formula & symmetry & method & reflectance at the dip [%] \\
\hline
CoCuSn$_4$ & P4/mmm & ML-DFT (r2SCAN) & 58.4 \\
BaV2Pt & P63/mmc & ML-DFT (r2SCAN) & 41.6 \\
YO & Cmcm & ML-r2SCAN+rVV10 & 17.0 \\
ZrCuNbAs & P4/nmm & ML-DFT (r2SCAN) & 46.2 \\
Ir$_2$CuSi$_4$ & R$\bar{3}$m & ML-DFT (r2SCAN) & 37.5 \\
Ce2W & C2/m & ML-DFT (r2SCAN) & 57.5 \\
YNiCu & Pmma & ML-DFT (r2SCAN) & 55.1 \\
Ti6RhGe2 & P-62m & ML-DFT (r2SCAN) & 46.4 \\
HfSc$_4$Ti$_4$Co$_4$O$_3$ & P3m1 & ML-DFT (r2SCAN) & 46.6 \\
ScHf$_2$Ga & Imm2 & ML-DFT (r2SCAN) & 49.8 \\
Sc$_4$Ga$_2$Co$_5$Pt$_2$ & Pm & ML-DFT (r2SCAN) & 50.6 \\
Sc9Al & P-6m2 & ML-DFT (r2SCAN) & 51.3 \\